# Properties predicted by machine learning for materials that may not exist (not simulated directly)

Within ML-r²SCAN+rVV10 with HSE06 band edges, the Ru(0001)/rhombohedral trifluoride-type AlF3(01−12) interface is found to have an E_c − E_F at the interface of 2.34 eV.
Gd3ScO6 [Cmc21, No. 36] was studied in ML-r²SCAN and HSE06, where its static dielectric constant κ equals 16.3.
the Fm-3m Pd(100)/R-3 MgTiO3(01-12) contact was studied in ML-r²SCAN+rVV10 with HSE06 band edges (remark: this method failed a lab check), where its E_c − E_F at the interface equals 2.02 eV.
Zr3MoCo8 [R3m, No. 160] was studied in ML-r²SCAN, where its plasma energy equals 2.50 eV.
Within ML-r²SCAN, a (100)-oriented barium magnesium carbonate surface [P21/m, No. 11] (from the bulk band edges) is found to have an ionization potential of 6.31 eV.
Within ML-r²SCAN+U+rVV10, a (10-14)-oriented Ra2CuO2F surface [R-3m, No. 166] is found to have an ionization potential of 3.25 eV.
β-(Al0.25Ga0.75)2O3/β-(Al0.625Ga0.375)2O3 (substrate: β-Al0.75In0.25GaO3(010)) was studied in an ML model of a dielectric-dependent hybrid + SOC (remark: this method failed a lab check), where its valence-band offset (β-Al0.5Ga1.5O3 minus β-Al1.25Ga0.75O3) equals 0.14 eV.
Within ML-r²SCAN+rVV10 with HSE06 band edges, 1L-WSe2 supported on TiN(100) (remark: this method failed a lab check) is found to have an E_c − E_F at the interface of 0.20 eV.
Interstitial H in Cu2TiSe3 [C2/m] was studied in ML-r²SCAN with HSE06 band edges (remark: further charges may be stable), where its (0/−) charge transition level above the VBM equals 0.74 eV.
Within ML-HSE06, a (211)-oriented Pm2Se3 surface [Pnma, No. 62] (from the bulk band edges) (remark: 4f levels left out) is found to have an ionization potential of 5.34 eV.
Na3SnCl8 [C222, No. 21] was studied in ML-HSE06, where its estimated band-gap energy equals 1.84 eV.
Within ML-r²SCAN+rVV10, K3La5UMoSe6S6 [C2/m, No. 12] is found to have an estimated band-gap energy of 0.70 eV.
Within ML-r²SCAN+rVV10, the Ga(010)/Ti-ended 211 MAX-type Ti2AlN(0001) interface (remark: this method failed a lab check) is found to have an interfacial work of separation of 3.78 J/m^2.
K3Ce2TlBi6S21 [I-4] was studied in ML-r²SCAN+rVV10, where its CBM effective mass equals 15.2 m_0.
a-W71Ti29 was studied in ML-r²SCAN (remark: a learned potential made the glass), where its ρ equals 14.71 g/cc.
Within ML-r²SCAN, La in the W matrix (T = 750 K) is found to have a Gibbs free energy of grain boundary segregation of -2.70 eV.
the Re(0001)/lithium niobate-type LiNbO3(11−20) interface was studied in ML-r²SCAN+rVV10 with HSE06 band edges, where its E_c − E_F at the interface equals 1.09 eV.
Within ML-r²SCAN, Y12Co6Mg [Im-3] is found to have a ΔE_f of -0.06 eV atom⁻¹.
Within ML-r²SCAN, CrPd6In [P4/mmm, No. 123] is found to have an elastic shear modulus of 51 GPa.
Within ML-HSE06, LaAlAs4S2 [C2, No. 5] is found to have an estimated band-gap energy of 0.84 eV.
Within ML-r²SCAN with HSE06 band edges, Ru on Sr's site in SrO [Fm-3m] (remark: further charges may be stable) is found to have a (+/0) charge transition level above the VBM of 2.54 eV.
Within ML-HSE06 on a learned potential's paths, interstitial Na diffusion in Na3LiP2O7 [C2221, No. 20] (ion charge: 2, path: the easiest) is found to have an activation barrier for hopping of 0.25 eV.
CaFe3O5 [P21/m] was studied in ML-r²SCAN+U and HSE06, where its static dielectric constant κ equals 21.8.
Within ML-r²SCAN, the PdTe2–CdSe(000-1) interface is found to have a γ_int of 0.49 J/m^2.
Within ML-HSE06, a S_B center in BaBSeS [Cc, No. 9] (remark: further charges may be stable) is found to have a (0/−) charge transition level above the VBM of 1.04 eV.
The (110) surface of PtCo2 [I4/mmm] was studied in ML-RPBE, where its oxygen adsorption energy calculated with the RPBE functional equals 0.36 eV.
the Fm-3m Th(110)/Cmce BaSiN2(010) contact was studied in ML-r²SCAN+rVV10 with HSE06 band edges (remark: this method failed a lab check), where its E_c − E_F at the interface equals 1.56 eV.
Within ML-HSE06, amorphous Si52Y34Ti14 oxide (remark: a learned potential made the glass) is found to have an estimated bandgap with tail states of 4.70 eV.
Within ML-r²SCAN+rVV10, the Os(0001)/fluorite-type CaF2(110) interface (remark: this method failed a lab check) is found to have an interfacial work of separation of 0.57 J/m^2.
Within ML-r²SCAN, the (12-1) surface of Na4Ge2AuN3 [Pm] is found to have a surface energy σ of 0.54 J/m^2.
Within ML-r²SCAN, a (131)-oriented Tm3Mg2Al2 surface [Cmmm, No. 65] is found to have a work function φ of 3.68 eV.
amorphous In48Ge30Al14Sn8 oxide was studied in ML-r²SCAN (remark: a learned potential made the glass), where its static relative permittivity equals 12.6.